Q: What does ML-r2SCAN give for HgBeSiO4 (space group I-4)?
A: The phonon cut-off frequency ν_max is 1032 1/cm.

Task: estimate the ML-r2SCAN+rVV10 result for tetragonal Zn2ZrS4 (space group P-42m).
Answer: phonon cut-off frequency ν_max 395 1/cm